Estimates, from a fitted model

Columns: ML-estimated energy gap [eV]; ML-estimated static dielectric constant ε(0); ML-estimated bulk modulus [GPa]
K2Te2O5 3.79 9 25.0
Ba2Fe2Zr4O13 2.29 30 144
Zr0.15Ti0.85ZnO3 3.46 43 184
Sr2SmVO6 2.87 19 108
NaIn2Te3Cl 1.77 13 20.8
BaAgAsS3 2.27 13 33.2
KVCd2H4O7 3.33 9 49.3
orthorhombic CoPSe (No. 61) 0.38 23 144
rhombohedral PtSe8Sn3 (No. 166) 1.01 19 39.2
In0.02TeSn0.98 0.24 160 37.4
Co(ClO3)2 4.61 4.9 23.1
Co2O3 1.51 13 236
Cs6YbDySe6 2.30 9 19.3
Eu0.02Gd0.98H3O3 5.71 14 71
Tl4SnI6 (Pbam) 2.11 32 16.9
K3InWF12 5.39 7.1 24.3
Hg2KNO4S 3.42 9 35.6
Fe1.84Cu0.16O3 2.14 22 198
Sn0.11Pb0.89S 0.54 210 49.8
Ca2MgN2 2.44 14 86
C0.75O0.25 (P63/mmc) 2.16 4.2 26.7
Al0.92Ga0.08As0.533Sb0.467 1.60 12 66
Mn0.03Co0.97SO4 4.09 7.3 72
Si3As3Rh 1.24 21 109
BaHgGe0.25Sn0.75Se4 2.18 13 28.6
Na6HgS4 2.65 9 30.6
Rb3Ga0.3In0.7Se3 2.60 7.6 18.2
V0.8Cd2Mo0.2BiO6 2.77 18 81
CuIn0.2Ga0.8Se2 1.50 11 64
GdAl3Se6 2.44 12 43.5
EuTlBr3 2.48 11 20.2
CsPPb0.95Tl0.05S4 2.53 18 17.0